# Approximate values from a learned model for real and hypothetical materials

| Compound | Space group | System | Functional | Median lifetime of heat-carrying phonons [ps] |
|---|---|---|---|---|
| orthorhombic Bi2LuO7Sb | #74 | T/K = 300 | ML-r²SCAN+U | 3.59 |
| monoclinic F8H2K2Pd | #14 | T/K = 300 | ML-r2SCAN | 3.26 |
| Cs2ZnF4 | P2/c | at 300 K | ML-r2SCAN | 5.0 |
| K2SeS3 | P21/c | at 300 K | ML-r²SCAN+rVV10 | 4.8 |
| tetragonal CaHfS8V2 | #119 | T/K = 300 | ML-r2SCAN | 7.6 |
| orthorhombic MgN4SiSr3 | #52 | T/K = 300 | ML-r2SCAN | 10.8 |
| rhombohedral CdO8SrW2 | #148 | T/K = 300 | ML-r2SCAN | 3.85 |
| triclinic AlInNi2O5 | #2 | T/K = 300 | ML-r²SCAN+U | 23.6 |